Crystal & Space group & System & Functional & Isochoric heat capacity Cv [MJ/(m³ K)] \\
\hline
monoclinic BiRhS & No. 14 & 300 K & ML-r²SCAN & 1.88 \\
YV2O6 & P-1 & at 300 K & ML-r2SCAN+U & 2.55 \\
trigonal AsSeCl & No. 156 & 300 K & ML-r2SCAN+rVV10 & 1.62 \\
monoclinic Hf(TeO3)2 & No. 14 & 300 K & ML-r²SCAN & 1.90 \\
Zn3Hf2S7 & Cmc21 & at 300 K & ML-r²SCAN & 1.81 \\
cubic CdCr2Se4 & No. 227 & 300 K & ML-r²SCAN & 1.73 \\
monoclinic Yb2Mg2Zr3CrO14 & No. 6 & 300 K & ML-r²SCAN & 2.65 \\
monoclinic LaH2Br & No. 15 & 300 K & ML-r2SCAN+rVV10 & 1.43 \\